These calculated values have been blurred a little, so none is exact.

Result for Li migration by the interstitial mechanism in SiC (P63mc, 4H, charge +1), approximate r2SCAN level, upper bound on the migration barrier (in all three dimensions): 1.9 eV.
With exchange and correlation described by approximate r2SCAN, the upper bound on the migration barrier (in all three dimensions) for Ca migration by the interstitial mechanism in BeO (P63mc, wurtzite, charge +2) (remark: r2SCAN's barrier changed by +0.30 eV from the smaller supercell to the larger, so it may not be converged in the cell's size) is about 2.0 eV.
For the upper bound on the migration barrier (in all three dimensions) for silver diffusing interstitially in corundum Al2O3 (R-3c, q=+1), the approximate r2SCAN value is 1.49 eV.
The approximate r2SCAN prediction for the upper bound on the migration barrier (within the (1 0 0) plane) of Ta migration by the vacancy mechanism in HfO2 (P21/c, monoclinic, on Hf's site, paired with a vacancy of Hf, charge -3) is about 4.02 eV.
Note that the approximate r2SCAN upper bound on the migration barrier (within the (1 0 0) plane) for diffusion of the Sr_Zr-V_Zr complex in monoclinic ZrO2 (P21/c, q=-6) (remark: The guest and the vacancy have formal charges of one sign, so they may repel, and be kept together only by the definition) is 3.2 eV.
Estimated upper bound on the migration barrier (in all three dimensions) for copper diffusing interstitially in rutile GeO2 (P42/mnm, q=+1) (approximate r2SCAN): about 1.62 eV.
What does approximate r2SCAN give for the upper bound on the migration barrier (in all three dimensions) of zirconium diffusing interstitially in wurtzite AlN (P63mc, q=+2)? 2.11 eV.
If approximate r2SCAN is used for tungsten diffusing interstitially in ordered crystalline InGaZnO4 (P2/m, q=+4) (remark: In r2SCAN a form with the displaced host atom further from the guest, or the host further rearranged, lies up to 0.8 eV below the lowest compact form), the resulting upper bound on the migration barrier (within the (0 0 1) plane) is about 1.23 eV.
The upper bound on the migration barrier (in all three dimensions) for chromium diffusing interstitially in rutile GeO2 (P42/mnm, q=+3, unpaired electrons: 3), according to approximate r2SCAN, is 1.83 eV.
Method: approximate r2SCAN; property: upper bound on the migration barrier (in all three dimensions); structure: Fe migration by the interstitial mechanism in HfZrO4 (Pc, ordered ferroelectric, charge 0, unpaired electrons: 2); value: 2.83 eV.
With the approximate r2SCAN functional, the upper bound on the migration barrier (in all three dimensions) for fluorine diffusing interstitially in monoclinic HfO2 (P21/c, q=-1) works out to 2.35 eV.
Going by approximate r2SCAN, the upper bound on the migration barrier (in all three dimensions) for W migration by the interstitial mechanism in AlN (P63mc, wurtzite, charge +2, unpaired electrons: 2) should be 2.2 eV.
Property: upper bound on the migration barrier (in all three dimensions); system: manganese diffusing interstitially in tetragonal SnO (P4/nmm, q=+2, unpaired electrons: 5); approximate r2SCAN value: about 1.15 eV.
Density functional theory with approximate r2SCAN puts the upper bound on the migration barrier (in all three dimensions) for diffusion of the Li_Zn-V_Zn complex in wurtzite ZnO (P63mc, q=-3) (remark: The guest and the vacancy have formal charges of one sign, so they may repel, and be kept together only by the definition) at about 1.26 eV.
Within the approximate r2SCAN approximation, the upper bound on the migration barrier (in all three dimensions) for Cr migration by the interstitial mechanism in HfZrO4 (Pc, ordered ferroelectric, charge +3, unpaired electrons: 3) takes the value about 3.79 eV.
